A fitted model's guesses for materials that may not exist (not simulated directly)

Compound & Theory & Remark & Result \\
\hline
SiGe (Ge fraction 0.9375)/SiGe (Ge fraction 0.84375), pseudomorphic on Si0.9375Sn0.0625(001) & ML-HSE06+SOC & this method failed a lab check & conduction band offset of Si0.15625Ge0.84375 with respect to Si0.0625Ge0.9375 -0.04 eV \\
In0.1875Ga0.8125As0.625Sb0.375/MgSeTe (Te fraction 0.3125), pseudomorphic on CdS0.125Se0.875(001) & ML-HSE06+SOC & this method failed a lab check & conduction band offset of MgSe0.6875Te0.3125 with respect to In0.1875Ga0.8125As0.625Sb0.375 0.97 eV \\
In0.0625Al0.9375As0.25Sb0.75/In0.75Al0.25As0.5625Sb0.4375 on InAs(110) & ML-HSE06+SOC & this method failed a lab check & conduction band offset of In0.75Al0.25As0.5625Sb0.4375 with respect to In0.0625Al0.9375As0.25Sb0.75 -0.75 eV \\
GaP0.3125Sb0.6875/Si0.5Ge0.40625Sn0.09375 on Si0.53125Ge0.46875(001) & ML-HSE06+SOC & this method failed a lab check & conduction band offset of Si0.5Ge0.40625Sn0.09375 with respect to GaP0.3125Sb0.6875 -0.22 eV \\
GaAsSb (Sb fraction 0.875)/In0.0625Al0.9375As0.5625Sb0.4375, pseudomorphic on In0.05Ga0.95As(001) & ML-HSE06+SOC & this method failed a lab check & conduction band offset of In0.0625Al0.9375As0.5625Sb0.4375 with respect to GaAs0.125Sb0.875 -0.15 eV \\
In0.75Al0.25As0.3125P0.125Sb0.5625/ZnCdTe (Zn fraction 0.4375), pseudomorphic on CdTe(110) & ML-HSE06+SOC & this method failed a lab check & conduction band offset of Zn0.4375Cd0.5625Te with respect to In0.75Al0.25As0.3125P0.125Sb0.5625 0.75 eV \\
SiGe (Ge fraction 0.25)/SiGe (Ge fraction 0.03125), pseudomorphic on Si0.5Ge0.5(001) & ML-HSE06+SOC & this method failed a lab check & conduction band offset of Si0.96875Ge0.03125 with respect to Si0.75Ge0.25 -0.19 eV \\
GaAsP (P fraction 0.0625)/In0.125Al0.6875Ga0.1875As0.3125P0.6875, pseudomorphic on GaAs(001) & ML-HSE06+SOC & this method failed a lab check & conduction band offset of In0.125Al0.6875Ga0.1875As0.3125P0.6875 with respect to GaAs0.9375P0.0625 -0.03 eV \\